Surrogate-model predictions.

formula  space group  functional  elastic constant (C11) [GPa]
orthorhombic La2IrSb3  Fmmm, No. 69  ML-r²SCAN  123
La2Rh4Nb3As  P-4m2  ML-r²SCAN  184
monoclinic Ni2FeNbO6  P21/c, No. 14  ML-r²SCAN+U  319
monoclinic Sr3Y3Si6PtAu  Pm, No. 6  ML-r²SCAN  132